1. AsFeMn2O6 (space group No. 14): ML-DFT-r2SCAN widest phononic band gap 15 cm⁻¹
2. PPd (space group No. 189): ML-DFT-r2SCAN widest phononic band gap 33 cm⁻¹
3. Bi2K2S6Ti (space group No. 147): ML-r2SCAN+rVV10 widest phononic band gap 8 cm⁻¹
4. Fe2ITb2 (space group No. 194): ML-DFT-r2SCAN widest phononic band gap 31 cm⁻¹
5. Na3Mn2Ga4Si6 (space group R-3m): ML-DFT-r2SCAN widest phononic band gap 13 cm⁻¹
6. Al6O12Te (space group No. 136): ML-DFT-r2SCAN widest phononic band gap 0 cm⁻¹
7. BO2SeY (space group No. 36): ML-DFT-r2SCAN widest phononic band gap 251 cm⁻¹
8. CaRa3Sr2Te6 (space group No. 12): ML-r2SCAN+rVV10 widest phononic band gap 1 cm⁻¹
9. F4OSeTl2 (space group No. 63): ML-r2SCAN+rVV10 widest phononic band gap 271 cm⁻¹
10. F9Nb2ScSe2 (space group No. 1): ML-r2SCAN+rVV10 widest phononic band gap 54 cm⁻¹
11. C8H20V3N2O14P4 (space group P-1): ML-r2SCAN+rVV10 widest phononic band gap 1285 cm⁻¹
12. AlDy2O8V (space group No. 22): ML-r2SCAN+U widest phononic band gap 196 cm⁻¹
13. GeNaS4Tb (space group No. 12): ML-r2SCAN+rVV10 widest phononic band gap 50 cm⁻¹
14. Ag2P3 (space group No. 12): ML-r2SCAN+rVV10 widest phononic band gap 43 cm⁻¹
15. Se4W5 (space group No. 12): ML-DFT-r2SCAN widest phononic band gap 0 cm⁻¹
16. CaK2O3 (space group No. 193): ML-DFT-r2SCAN widest phononic band gap 174 cm⁻¹